Estimated by a model fitted to DFT

Formula	Case	Functional	Remark	Result
α-quartz SiO2	complex of one Mg atom in place of a host Si atom and an interstitial Fe atom at nearest-neighbour separation	ML-HSE06	shallow levels aren't counted	-1/-2 level relative to the VBM 6.92 eV
wurtzite GaN	nearest-neighbor pair of a C_i interstitial and iron on the gallium site	surrogate HSE06	shallow levels aren't counted	thermodynamic +2/+1 level above the valence band 0.67 eV
zinc-blende SiGe	nearest-neighbor pair of iodine substituting for silicon and a Br_Ge substitution, an ordered alloy	ML-HSE06	shallow levels aren't counted	thermodynamic +1/0 level above the valence band 0.75 eV
monoclinic HfO2	Be atom occupying a Hf site paired with an Y_Hf substitution	estimated HSE06	shallow levels aren't counted	ε(+1/0) above the valence band maximum 0.62 eV
c-Si	Bi_Si-Mn_i pair	estimated HSE06	shallow levels aren't counted	(+2/+1) level measured from the valence band maximum 0.63 eV